formula & space group & system & functional & remark & result \\
\hline
Sr2Pt2Zn3 & C2/m & - & ML-r²SCAN & - & plasma energy ħω_p 4.24 eV \\
PbHfO₃/LaScₓLu₁₋ₓO₃ (x = 0.5) heterojunction grown on Ca₀.₅Pb₀.₅Sn₀.₅Ti₀.₅O₃(001) & - & - & an ML model of a dielectric-dependent hybrid+SOC & this method failed a lab check & VBO (PbHfO₃ − LaSc₀.₅Lu₀.₅O₃) 0.38 eV \\
LaGaOS₂ & P4/nmm & - & ML-r²SCAN+D4 & - & predicted E_gap 1.24 eV \\
Zr₂ZnAs & P2₁/m & (001) facet & ML-r²SCAN & - & WF 3.32 eV \\
InAs/HgₓCd₁₋ₓS (x = 0.1875) heterojunction grown on In₀.₇₅Al₀.₂₅As(001) & - & - & ML-HSE06+SOC & this method failed a lab check & VBO (InAs − Hg₀.₁₈₇₅Cd₀.₈₁₂₅S) 1.12 eV \\
P63/mmc Be(0001) on I41/amd ScVO4(100) & - & - & ML-r²SCAN+rVV10 & this method failed a lab check & ideal work of separation (W_sep) 0.95 J/m² \\
Sn2Bi2SI2O3 & Pnma & - & ML-r²SCAN+rVV10 & - & bulk modulus K 28.6 GPa \\
TbSbO₄ & P2₁/c & T/K = 300 & ML-r²SCAN & - & phonon thermal conductivity of the isotopically pure crystal 5.2 W/(m·K) \\